Estimated by a model fitted to DFT

ML-r²SCAN+rVV10 predicts that orthorhombic BiVO$_{4}$(010) with a BaAg$_{5}$(11$\bar{2}$1) overlayer (remark: this method failed a lab check: work of separation) has a work of separation of 0.87 J/m². ML-r²SCAN+rVV10 predicts that PdHg(101) with a Sc$_{5}$Ge$_{3}$(0001) overlayer has a work of separation of 2.64 J/m².